Estimates from a network trained on simulations (not simulated directly).

| formula | space group | method | widest phonon gap [cm-1] |
|---|---|---|---|
| monoclinic ErLiO2 | - | ML-r2SCAN | 4 |
| Ca2K2SiGeH2O8 | Pnma | ML-r2SCAN | 2198 |
| Li2Ni2MoS2O12 | C2/c | ML-r²SCAN+U | 213 |
| C12H16ClN | Pa-3 | ML-r²SCAN+rVV10 | 1424 |
| SrAs | P-62m | ML-r²SCAN+rVV10 | 24 |
| Ag2CuSbO4 | C2/c | ML-r2SCAN | 38 |
| ZnAl2Se3Te | Pca21 | ML-r2SCAN | 68 |
| CaHo2PdO6 | P21/c | ML-r2SCAN | 15 |
| CrHo3S6 | Pnnm | ML-r2SCAN | 7 |
| Sb3Te6P2Pd | P1 | ML-r²SCAN+rVV10 | 87 |
| InGd3F7 | R3c | ML-r²SCAN+U | 12 |
| CaBS3H | P21/c | ML-r2SCAN | 1723 |